Machine-learning estimates, not calculations

| formula | functional | remark | W_sep [J m⁻²] |
|---|---|---|---|
| P-6m2 LiPd(10-10) on Pmmn Cu3Al(100) | ML-estimated r2SCAN+rVV10 | - | 3.33 |
| P-6m2 NbN(10-11) on P4/mmm K2PdCl4(100) | ML-estimated r2SCAN+rVV10 | this method failed a lab check: work of separation | 1.84 |
| NiAl(110) [Pm-3m]/BaSe3(100) [P-42_1m] | ML-estimated r2SCAN+rVV10 | this method failed a lab check: work of separation | 1.7 |
| Pnma CaZrO3(001) on I-42d ZnGeAs2(110) | ML-estimated r2SCAN+rVV10 | - | 1.12 |
| LaZn5(10-10) [P6/mmm]/ThN(111) [Fm-3m] | ML-estimated r2SCAN+rVV10 | - | 2.52 |
| Ni2Si(100) [Pnma]/Sr3Ti2O7(001) [I4/mmm] | ML-estimated r2SCAN+rVV10 | this method failed a lab check: work of separation | 1.24 |
| PdCoO2(01-12) [R-3m]/Mo3Si(110) [Pm-3n] | ML-estimated r2SCAN+rVV10 | - | 3.19 |
| ZnCN2(110) [I-42d]/TmOI(001) [P4/nmm] | ML-estimated r2SCAN+rVV10 | - | 0.23 |
| P63/mmc Ti(10-11) on P-3m1 BaMg2As2(0001) | ML-estimated r2SCAN+rVV10 | this method failed a lab check: work of separation | 1.83 |
| BN(111)B [F-43m]/KF(100) [Fm-3m] | ML-estimated r2SCAN+rVV10 | - | 0.74 |
| Ta2C(0001) [P-3m1]/DyCl3(001) [Cmcm] | ML-estimated r2SCAN+rVV10 | this method failed a lab check: work of separation | 1.12 |
| HfC(100) [Fm-3m]/V5Si3(100) [I4/mcm] | ML-estimated r2SCAN+rVV10 | - | 4.88 |
| Ta2Ni(101) [I4/mcm]/ScPd3(100) [Pm-3m] | ML-estimated r2SCAN+rVV10 | - | 4.31 |
| Pm-3m Ba3SnO(100) on I4/m Hf5Te4(100) | ML-estimated r2SCAN+rVV10 | - | 0.9 |
| VIr3(100) [Pm-3m]/VTc(111) [Pm-3m] | ML-estimated r2SCAN+rVV10 | - | 5.4 |
| Ba3Nb2O8(0001) [R-3m]/6H SiC(0001)A | ML-estimated r2SCAN+rVV10 | - | 2.29 |